Estimated by a model fitted to DFT

Compound, Space group, System, Method, Remark, Result
zinc-blende boron arsenide, -, B vacancy complexed with a F interstitial defect, ML-predicted DFT-HSE06, shallow levels aren't counted, (+/0) charge transition level above the VBM 0.2 eV
cubic boron nitride, -, Na substituting for B complexed with Na substituting for B, ML-DFT-HSE06, -, pair binding energy for Fermi level at the valence band maximum (energy released on pairing) 2.32 eV
2H-aluminum nitride, -, Hf substituting for Al complexed with Mn substituting for Al, ML-predicted DFT-HSE06, shallow levels aren't counted, (0/-) charge transition level above the VBM 5.14 eV
bixbyite indium sesquioxide, Ia-3, "Ni hopping between interstitial positions, 1+ charge state", ML-predicted DFT-r2SCAN, -, migration barrier 0.75 eV